Surrogate-model predictions

crystal  theory  remark  interface separation energy [J m-2]
Bi(0001)/PtSn(10$\bar{1}$1) interface  estimated r2SCAN+rVV10  -  1.2
I4/mmm Y2BiO2(001) on Pm-3m TbMg(110)  estimated r2SCAN+rVV10  -  2
I4/mcm AgAuF4(112) on Pnma BaH2(001)  estimated r2SCAN+rVV10  -  1.1
Fd-3m SrPd2(100) on Cmc21 Bi2SiO5(100)  estimated r2SCAN+rVV10  this method failed a lab check: work of separation  2.5
Ge(100)/K$_2$Te(110) interface  estimated r2SCAN+rVV10  -  0.7
P63/mmc Ti(0001) on Pm-3m CoGa(110)  estimated r2SCAN+rVV10  -  4.5
ZrTe$_3$(001)/Fe$_3$Al(100) interface  estimated r2SCAN+rVV10  -  2
MgAg(110)/Ni$_3$P(101) interface  estimated r2SCAN+rVV10  -  2.4
Zr$_2$InN(0001)/Li(111) interface  estimated r2SCAN+rVV10  -  1.9
I4/mmm TiAl3(101) on R-3m Sr2NI(10-14)  estimated r2SCAN+rVV10  this method failed a lab check: work of separation  1.4
InBi(102)/Ta$_5$Si$_3$(101) interface  estimated r2SCAN+rVV10  -  2.2
PmPo(100)/HgPo(110) interface  estimated r2SCAN+rVV10  -  1.2